| formula | space group | system | theory | vacuum work function [eV] |
|---|---|---|---|---|
| LaAl4 | I4/m | (110) surface | ML-r²SCAN | 3.37 |
| EuGa2Ge2 | R-3m, No. 166 | (10-14) slab | ML-r²SCAN | 3.91 |
| MnSb2 | Pnnm, No. 58 | (100) slab | ML-r²SCAN | 4.63 |
| Y10Ga7 | P-31m, No. 162 | (2-1-12) slab | ML-r²SCAN | 3.35 |
| Sc5Rh2O12 | C2/m | (100) surface | ML-r²SCAN | 4.72 |
| VMn | P2/m, No. 10 | (100) slab | ML-GGA-PBEsol | 4.00 |
| Sn2Se3 | P21/m | (001) surface | ML-r2SCAN+rVV10 | 5.09 |
| LaRh3Sb2 | Pnma, No. 62 | (101) slab | ML-r²SCAN | 3.26 |
| Fe2Cu | P-3m1 | (10-11) surface | ML-r²SCAN | 4.17 |
| Sc6Sb2TeI6 | P-3m1, No. 164 | (12-32) slab | ML-r2SCAN+rVV10 | 3.75 |
| Sb3Se4 | Cmmm, No. 65 | (010) slab | ML-r²SCAN | 4.49 |
| SnHfGa2 | P63/mmc | (11-20) surface | ML-r²SCAN | 4.30 |
| Yb2Co2Al | R-3m, No. 166 | (01-18) slab | ML-r²SCAN | 3.21 |
| FeGa | I4_1/amd, No. 141 | (118) slab | ML-r²SCAN | 4.42 |
| Ti2CIn | P6_3/mmc, No. 194 | (10-12) slab | ML-r²SCAN | 3.40 |
| CrV3Se8 | R-3m, No. 166 | (11-20) slab | ML-r2SCAN+rVV10 | 5.52 |